Machine-learning estimates, not calculations

At the ML-r²SCAN+rVV10 level, R-3m Bi(01-15) on C2/m Ni3Sn4(20-1) shows a work of separation per unit area of 1.21 J/m2.

At the ML-r²SCAN+rVV10 level, the Ga₂Te₅ (121)/HgCdO₂ (111̄) interface shows a work of separation per unit area of 0.65 J/m2.

At the ML-r²SCAN+rVV10 level, the RuAl (111)/TaNi₃ (010) interface shows a work of separation per unit area of 5.68 J/m2.

At the ML-r²SCAN+rVV10 level, the Ti₅Te₄ (110)/DyH₂ (111) interface shows a work of separation per unit area of 1.07 J/m2.

At the ML-r²SCAN+rVV10 level, Fm-3m ThSe(100) on Cmcm ZrSi2(001) shows a work of separation per unit area of 1.61 J/m2.

At the ML-r²SCAN+rVV10 level, the TaMoN (001)/Si (100) interface (remark: this method failed a lab check: work of separation) shows a work of separation per unit area of 1.64 J/m2.

At the ML-r²SCAN+rVV10 level, the Ge₃N₄ (101̄0)/Rh₂S₃ (001) interface shows a work of separation per unit area of 1.92 J/m2.

At the ML-r²SCAN+rVV10 level, I4/m Ti4O5(001) on Fm-3m Na2S(110) (remark: this method failed a lab check: work of separation) shows a work of separation per unit area of 0.86 J/m2.

At the ML-r²SCAN+rVV10 level, Cmcm YGe(001) on R-3m Sb(0001) shows a work of separation per unit area of 0.82 J/m2.

According to ML-r²SCAN+rVV10, P63/mmc CrSb(0001) on Imm2 Cu2SnTe3(101) has a work of separation per unit area of 1.83 J/m2.

According to ML-r²SCAN+rVV10, P63/mmc BN(0001) on Fm-3m SrS(100) has a work of separation per unit area of 0.34 J/m2.

At the ML-r²SCAN+rVV10 level, the ScPdSb (110)/CaP (101̄0) interface shows a work of separation per unit area of 1.64 J/m2.

At the ML-r²SCAN+rVV10 level, the HfTe₂ (0001)/tetragonal PbTiO₃ (100) interface (remark: this method failed a lab check: work of separation) shows a work of separation per unit area of 0.37 J/m2.

At the ML-r²SCAN+rVV10 level, Fm-3m Ag(110) on Fddd Sc2S3(001) (remark: this method failed a lab check: work of separation) shows a work of separation per unit area of 0.92 J/m2.

According to ML-r²SCAN+rVV10, Fm-3m ScAs(100) on R-3m SrNiF6(11-20) (remark: this method failed a lab check: work of separation) has a work of separation per unit area of 2.61 J/m2.

At the ML-r²SCAN+rVV10 level, R-3m NaN3(01-12) on P4/nmm TmOI(001) shows a work of separation per unit area of 0.21 J/m2.

At the ML-r²SCAN+rVV10 level, the Nb₂B₃ (010)/Ti₅Al₂C₃ (0001) interface shows a work of separation per unit area of 3.96 J/m2.

According to ML-r²SCAN+rVV10, the ZrSi₂ (010)/BaSnF₆ (101̄0) interface (remark: this method failed a lab check: work of separation) has a work of separation per unit area of 2.24 J/m2.

At the ML-r²SCAN+rVV10 level, the PdS (110)/ZnF₂ (110) interface shows a work of separation per unit area of 0.29 J/m2.

According to ML-r²SCAN+rVV10, the PdAs₂ (100)/CdO (100) interface (remark: this method failed a lab check: work of separation) has a work of separation per unit area of 0.97 J/m2.

According to ML-r²SCAN+rVV10, P42/mnm RuO2(101) on R-3m Bi2Te3(0001) (remark: this method failed a lab check: work of separation) has a work of separation per unit area of 0.36 J/m2.

At the ML-r²SCAN+rVV10 level, the ZrGe (010)/YN (100) interface (remark: this method failed a lab check: work of separation) shows a work of separation per unit area of 1.69 J/m2.

According to ML-r²SCAN+rVV10, the CaMoO₄ (001)/rhombohedral Ga₂O₃ (011̄2) interface has a work of separation per unit area of 1.63 J/m2.

At the ML-r²SCAN+rVV10 level, Ca(001) on LaPO4(010) (monazite structure) (remark: this method failed a lab check: a work of adhesion's change between two substrates) shows an interface separation energy of 0.74 J/m2.

At the ML-r²SCAN+rVV10 level, the GaF₃ (101̄4)/ZnSe (110) interface shows a work of separation per unit area of 0.68 J/m2.

According to ML-r²SCAN+rVV10, the P₂O₅ (100)/NaCl (110) interface has a work of separation per unit area of 0.25 J/m2.

At the ML-r²SCAN+rVV10 level, P6/mmm LaGa2(0001) on P63/mmc Hf2S(0001) shows a work of separation per unit area of 3.19 J/m2.

According to ML-r²SCAN+rVV10, the Zr (101̄0)/YCo₅ (101̄0) interface has a work of separation per unit area of 4.75 J/m2.

According to ML-r²SCAN+rVV10, the TaTe₂ (201̄)/LiPd (0001) interface has a work of separation per unit area of 1.63 J/m2.

At the ML-r²SCAN+rVV10 level, the Sn (110)/TaSb₂ (001) interface shows a work of separation per unit area of 2.1 J/m2.

According to ML-r²SCAN+rVV10, the TiAl₃ (112)/HfSe₃ (001) interface (remark: this method failed a lab check: work of separation) has a work of separation per unit area of 1.08 J/m2.

According to ML-r²SCAN+rVV10, the Nb₃S₄ (101̄0)/rhombohedral Al₂O₃ (011̄2) interface (remark: this method failed a lab check: work of separation) has a work of separation per unit area of 1.29 J/m2.